ML-r2SCAN meta-GGA gives orthorhombic Al3CoMg (space group Pnma, #62) a shear modulus of 53 GPa.
ML-HSE06 hybrid DFT gives orthorhombic SnScCuTeS2(010) surface (space group Cmcm, #63) (from the bulk band edges) an ionization potential of 4.5 eV.
ML-r2SCAN meta-GGA predicts that tetragonal Al5ZrNd6N14 (space group I4/mmm, #139) (remark: 4f levels left out) has a predicted band gap of 0.0 eV.
ML-HSE06 with spin–orbit coupling predicts that the ZnCdSe (Zn content 56.25%)/In0.25Al0.1875Ga0.5625As heterojunction on a (001) InP substrate (remark: this method failed a lab check) has an electron barrier from the first layer into the second of 0.0 eV.
ML-r2SCAN meta-GGA predicts that orthorhombic IrFeMg(010) surface (space group Imma, #74) has an adsorption energy of N by r2SCAN of -0.7 eV.
ML-r2SCAN meta-GGA predicts that Nb12Al3In3C2N4 (space group P31m) has a bulk modulus of 184 GPa.
ML-r2SCAN meta-GGA gives rhombohedral Co5Ta4Mg(10-14) surface (space group R-3m, #166) a surface energy of 2.6 J/m².
ML-r2SCAN meta-GGA predicts that the (010) surface of ZrSnB (space group Cmcm) has a surface energy of 0.5 J/m².
ML-HSE06 with spin–orbit coupling predicts that the AlGaAs (Al content 25%)/Al0.1875Ga0.8125As0.875P0.125 heterojunction on a (001) GaAs substrate (remark: this method failed a lab check) has a hole barrier from the first layer into the second of 0.0 eV.
ML-r2SCAN meta-GGA predicts that orthorhombic Ni2MoB4(112) surface (space group Immm, #71) has an adsorption energy of S by r2SCAN of -1.7 eV.
ML-r2SCAN meta-GGA predicts that largely disordered Ta3Ba on amorphous Al2O3 (remark: a learned potential made the glass; this method failed a lab check) has an effective work function of 3.2 eV.
ML-r2SCAN meta-GGA predicts that the Al(Zn) alloy at 700 K has a free energy of segregation to grain boundaries of -0.2 eV.
ML-r2SCAN meta-GGA gives tetragonal Ca3Sr2Cs2F8Se2 (space group I4/mmm, #139) a bulk modulus of 47 GPa.
ML-r2SCAN+rVV10 gives a-(WO3)0.54(ZrO2)0.46 (remark: a learned potential made the glass) a formation energy of -2.8 eV/atom.
ML-r2SCAN+rVV10 predicts that Ni(001) on W2B(101) (CuAl2 type) (remark: this method failed a lab check) has a work of separation of 5.2 J/m².
ML-HSE06 hybrid DFT gives the (2-21) surface of La2NdGdO6 (space group P-1) (from the bulk band edges) (remark: 4f levels left out) an ionization potential of 6.0 eV.
an ML model of a dielectric-dependent hybrid with spin–orbit coupling gives the La0.5Y0.5Al0.75Sc0.25O3/SrSn0.5Ge0.5O3 heterojunction on a (001) SrTiO3 substrate (remark: this method failed a lab check) a hole barrier from the first layer into the second of 0.3 eV.
ML-r2SCAN meta-GGA predicts that a dilute Ag solute in Rh (space group Fm-3m) has a heat of solution from its element of 1.1 eV.
ML-r2SCAN meta-GGA gives tetragonal calcium titanium trioxide(110) surface (space group I4/mcm, #140) a surface energy of 1.2 J/m².
ML-r2SCAN+rVV10 with HSE06 band edges predicts that Zn(0001) on ScN(001) (rock salt type) has an electron barrier of -0.2 eV.
ML-r2SCAN meta-GGA predicts that Ba4O(SeO3)Se2 (space group P-1) has a hole mass of 2.3 m_e.
ML-r2SCAN meta-GGA gives trigonal Sr3LaSi4Pt12 (space group P321, #150) a plasma frequency of 2.7 eV.
ML-HSE06 with spin–orbit coupling predicts that In0.1875Al0.8125N/In0.125Al0.875N on AlN(0001) (remark: this method failed a lab check) has a hole barrier from the first layer into the second of 0.2 eV.
ML-r2SCAN+rVV10 with HSE06 band edges gives the VTe2–1L arsenene interface (remark: this method failed a lab check) an electron barrier of 1.2 eV.
ML-r2SCAN+rVV10 gives Hf2N2S(0001) covered by 1T'-MoTe2(001) (remark: this method failed a lab check) a work of separation of 0.4 J/m².
ML-r2SCAN meta-GGA gives v_Ti^0 in rhombohedral TiScN (space group R-3m, #166) (Ti-rich) a formation energy of 3.2 eV.
ML-HSE06 hybrid DFT gives LaBi4Fe5O15 (space group P21) an electronic permittivity of 5.8.
ML-r2SCAN+rVV10 gives a-(Sc2O3)0.399(WO3)0.308(HfO2)0.294 (remark: a learned potential made the glass) a Young's modulus of 107 GPa.
ML-r2SCAN meta-GGA predicts that v_O^0 in monoclinic lithium metastannate (space group C2/c, #15) (O-rich) has a formation energy of 4.4 eV.
ML-r2SCAN meta-GGA gives monoclinic Sn3La12Se3IO12 (space group P21/c, #14) a bulk modulus of 65 GPa.
ML-r2SCAN with HSE06 band edges predicts that F_S in orthorhombic SnLa2S5 (space group Pbam, #55) (remark: further charges may be stable) has a transition level above valence band (+1/0) of 0.5 eV.
ML-r2SCAN meta-GGA gives the interchange of one Al atom and one Pd atom in tetragonal Al2Pd2La (space group P4/nmm, #129) (charge: 0) an energy to exchange two nearby atoms of 0.7 eV.